Learned estimates of DFT results for known or invented materials

ML-r²SCAN+rVV10 gives a two-layer NbTe2 slab (remark: this method failed a lab check) a work of separation W_sep of 0.452 J m-2.

ML-r²SCAN+rVV10 gives a two-layer CrAgP2S6 slab (remark: this method failed a lab check) a work of separation W_sep of 0.252 J m-2.

ML-r²SCAN+rVV10 gives a two-layer ONi2S3 slab (remark: this method failed a lab check) a work of separation W_sep of 0.439 J m-2.

ML-r²SCAN+rVV10 predicts that a two-layer InGeS3 slab (remark: this method failed a lab check) has a work of separation W_sep of 0.247 J m-2.

ML-r²SCAN+rVV10 predicts that a two-layer P2SeO6 slab (remark: this method failed a lab check) has a work of separation W_sep of 0.266 J m-2.

ML-r²SCAN+rVV10 predicts that bilayer RhNiTe4 (remark: this method failed a lab check) has a work of separation W_sep of 0.743 J m-2.

ML-r²SCAN+rVV10 gives a two-layer ScAsSe4 slab (remark: this method failed a lab check) a work of separation W_sep of 0.272 J m-2.

ML-r²SCAN+rVV10 gives a two-layer Nb3SiSe6 slab (remark: this method failed a lab check) a work of separation W_sep of 0.360 J m-2.

ML-r²SCAN+rVV10 predicts that a two-layer MoAs2 slab (remark: this method failed a lab check) has a work of separation W_sep of 0.426 J m-2.

ML-r²SCAN+rVV10 gives double-layer Ta (remark: this method failed a lab check) a work of separation W_sep of 0.399 J m-2.

ML-r²SCAN+rVV10 gives a two-layer Ni2CS2 slab (remark: this method failed a lab check) a work of separation W_sep of 0.383 J m-2.

ML-r²SCAN+rVV10 predicts that a two-layer SnBi2Se4 slab (remark: this method failed a lab check) has a work of separation W_sep of 0.297 J m-2.

ML-r²SCAN+rVV10 predicts that bilayer MnS2 (remark: this method failed a lab check) has a work of separation W_sep of 0.301 J m-2.

ML-r²SCAN+rVV10 gives a two-layer Pb(OH)2(H2O) slab (remark: this method failed a lab check) a work of separation W_sep of 0.513 J m-2.

ML-r²SCAN+rVV10 predicts that bilayer ScCP2S6 (remark: this method failed a lab check) has a work of separation W_sep of 0.240 J m-2.

ML-r²SCAN+rVV10 gives bilayer SbS2 (remark: this method failed a lab check) a work of separation W_sep of 0.318 J m-2.

ML-r²SCAN+rVV10 predicts that a two-layer CrNbS4 slab (remark: this method failed a lab check) has a work of separation W_sep of 0.337 J m-2.

ML-r²SCAN+rVV10 predicts that a two-layer CaThCl6 slab (remark: this method failed a lab check) has a work of separation W_sep of 0.347 J m-2.

ML-r²SCAN+rVV10 gives a two-layer GaP slab (remark: this method failed a lab check) a work of separation W_sep of 0.354 J m-2.

ML-r²SCAN+rVV10 predicts that a two-layer MnAsS3 slab (remark: this method failed a lab check) has a work of separation W_sep of 0.275 J m-2.

ML-r²SCAN+rVV10 predicts that bilayer NbNiTe5 (remark: this method failed a lab check) has a work of separation W_sep of 0.351 J m-2.

ML-r²SCAN+rVV10 gives a two-layer CuSe slab (remark: this method failed a lab check) a work of separation W_sep of 0.374 J m-2.

ML-r²SCAN+rVV10 gives a two-layer CdBr2O6 slab (remark: this method failed a lab check) a work of separation W_sep of 0.557 J m-2.

ML-r²SCAN+rVV10 predicts that a two-layer PbBi2Se4 slab (remark: this method failed a lab check) has a work of separation W_sep of 0.294 J m-2.

ML-r²SCAN+rVV10 gives a two-layer HfTiTe4 slab (remark: this method failed a lab check) a work of separation W_sep of 0.338 J m-2.

ML-r²SCAN+rVV10 gives a two-layer MnSnTe3 slab (remark: this method failed a lab check) a work of separation W_sep of 0.372 J m-2.

ML-r²SCAN+rVV10 gives a two-layer ZnPI3 slab (remark: this method failed a lab check) a work of separation W_sep of 0.209 J m-2.

ML-r²SCAN+rVV10 gives a two-layer CdBr2 slab (remark: this method failed a lab check) a work of separation W_sep of 0.185 J m-2.

ML-r²SCAN+rVV10 gives bilayer TcTe2 (remark: this method failed a lab check) a work of separation W_sep of 0.329 J m-2.

ML-r²SCAN+rVV10 gives a two-layer Cu3Zr2O6Br2 slab (remark: this method failed a lab check) a work of separation W_sep of 0.296 J m-2.

ML-r²SCAN+rVV10 predicts that a two-layer Na2Sn(OH)6 slab (remark: this method failed a lab check) has a work of separation W_sep of 0.434 J m-2.

ML-r²SCAN+rVV10 predicts that bilayer Mg2Fe2Se5 (remark: this method failed a lab check) has a work of separation W_sep of 0.299 J m-2.